Estimates, from a fitted model

Columns: ML-estimated static dielectric constant; ML-estimated characteristic Debye temperature [kelvin]
Al2Se5O13 | 9 350
KMnZn3Cl9 | 6.2 190
NaMgTiNb3O11 | 29 510
EuCoO3 | 20 440
Ti0.25Zr0.25Hf0.25Si0.0075Ge0.2425O2 | 23 490
As2MgO6 (C2/m) | 9 590
CaW0.88Mo0.12O4 | 11 340
Nd3InS6 (Pnnm) | 22 290
Ba1.9Sr0.1TbNbCe0.018O6.036 | 41 420
Sm2Ge2S2O5 | 12 360
PrTaS4 | 23 270
Co0.53Ni0.47O | 11 530
SnH2 | 10 190
Ag3BiS3 | 31 130
Mn(TeO4)2 | 15 520
Li3SmAs2 | 21 360